Estimates for ideal, clean interfaces

film of tetragonal TaAs(001) on cubic TlBr(100)
functional: ML-r2SCAN+rVV10
remark: this method failed a lab check: work of separation
work of separation: 0.32 J/m²

film of bcc W(100) on hexagonal TaS2(0001)
functional: ML-r2SCAN+rVV10
work of separation: 2.9 J/m²

Cmce CoGe2(201) on Pmmn Cu3Ge(001)
functional: ML-r2SCAN+rVV10
work of separation: 2.01 J/m²

film of orthorhombic ScGe(111) on hexagonal GaN(10-10)
functional: ML-r2SCAN+rVV10
remark: this method failed a lab check: work of separation
work of separation: 1.81 J/m²

film of CsCl-type NdCd(100) on B2 PrMg(100)
functional: ML-r2SCAN+rVV10
work of separation: 2.48 J/m²

film of rhombohedral AgInO2(01-12) on cubic MgSe2(100)
functional: ML-r2SCAN+rVV10
work of separation: 1.04 J/m²

film of C40 NbGe2(10-11) on hexagonal TiB2(10-11)
functional: ML-r2SCAN+rVV10
work of separation: 2.7 J/m²

film of tetragonal CuGaSe2(110) on rock-salt NaI(110)
functional: ML-r2SCAN+rVV10
work of separation: 0.25 J/m²

film of L12 CuAu3(110) on cubic Mo3Ga(110)
functional: ML-r2SCAN+rVV10
work of separation: 4.04 J/m²

film of cubic YH2(111) on orthorhombic Rb2PtS2(011)
functional: ML-r2SCAN+rVV10
remark: this method failed a lab check: work of separation
work of separation: 0.47 J/m²

film of orthorhombic MgTi2O5(001) on wurtzite-derived Mg2PN3(100)
functional: ML-r2SCAN+rVV10
work of separation: 1.24 J/m²

film of tetragonal PdHg(110) on hexagonal Zn(0001)
functional: ML-r2SCAN+rVV10
work of separation: 1.67 J/m²